Estimated by a model fitted to DFT

Cmcm YSi(001)/I41/amd NbBO4(100) interface; ML-estimated r2SCAN+rVV10 (remark: this method failed a lab check: work of separation); interfacial work of separation: 2.19 J/m²
Pm-3m NdCd(110)/I41md NbP(103) interface; ML-estimated r2SCAN+rVV10; interfacial work of separation: 2.33 J/m²
P-3m1 TiTe2(0001)/R-3m RbLaSe2(11-20) interface; ML-estimated r2SCAN+rVV10 (remark: this method failed a lab check: work of separation); interfacial work of separation: 0.37 J/m²
Pm-3m SrHg(100)/Fm-3m Pb(111) interface; ML-estimated r2SCAN+rVV10; interfacial work of separation: 1.28 J/m²
Fm-3m Ni(100)/Fm-3m KF(100) interface; ML-estimated r2SCAN+rVV10 (remark: this method failed a lab check: work of separation); interfacial work of separation: 0.37 J/m²
I4/mcm CuAl2(110)/Cmcm YGe(010) interface; ML-estimated r2SCAN+rVV10; interfacial work of separation: 2.24 J/m²
Fm-3m CsF(110)/Pm-3m SrZrO3(100) interface; ML-estimated r2SCAN+rVV10; interfacial work of separation: 1.19 J/m²
Fm-3m SrTe(100) on P42/mmc PtS(110); ML-estimated r2SCAN+rVV10; interfacial work of separation: 1.12 J/m²